# Properties predicted by machine learning for real and hypothetical materials

Formula, Symmetry, Case, Functional, Work function [eV]
Rh5Y3, Pbam, (041) slab, ML-DFT (r2SCAN), 3.7
Ti2Tc4InSi, P4/mmm, (111) slab, ML-DFT (r2SCAN), 4.2
Y2Cu2In3, C2/m, (510) slab, ML-DFT (r2SCAN), 3.9
Li3Zn32Pt, C2/m, (110) slab, ML-DFT (r2SCAN), 4.1
Mg2YN2, P-3m1, (0001) slab, ML-r2SCAN+rVV10, 3.8
W7Tc, P4/mmm, (211) slab, ML-DFT (r2SCAN), 4.4
Nb6P2N, C2/m, (001) slab, ML-DFT (r2SCAN), 3.8
Ir7Ag4Cd, P-1, (1-20) surface, ML-RPBE, 4.6